orthorhombic barium iridium oxide (Ba6Ir5O16) in Cmce, neutral V_O defect, oxygen chemical potential at its upper limit by ML-GGA-PBEsol → formation energy 2.7 eV
monoclinic Y3Au6In intermetallic in P2_1/m, neutral V_Y defect, yttrium chemical potential at its upper limit by ML-r²SCAN → formation energy 2.9 eV
monoclinic bismuth scandium selenide (BiSc6Se5) in C2/m, neutral V_Sc defect, scandium chemical potential at its upper limit by ML-r²SCAN+rVV10 → formation energy 0.5 eV
monoclinic nickel tungsten oxide (NiWO4) in C2/m, neutral V_O defect, oxygen chemical potential at its upper limit by ML-r²SCAN → formation energy 4.8 eV
hexagonal Zr14Zn3Pd4 intermetallic in P-6m2, neutral V_Zn defect, zinc chemical potential at its upper limit by ML-r²SCAN → formation energy 2.2 eV
monoclinic Y6Sr3SeS2 in C2/m, neutral V_Y defect, yttrium chemical potential at its upper limit by ML-r²SCAN → formation energy 1.4 eV
triclinic calcium niobium oxide (Ca3NbO5) in P-1, neutral V_O defect, oxygen chemical potential at its upper limit by ML-r²SCAN → formation energy 6.3 eV
triclinic lanthanum magnesium rhodium oxide (La7Mg6RhO21) in P-1, neutral V_Mg defect, magnesium chemical potential at its upper limit by ML-r²SCAN → formation energy 7.7 eV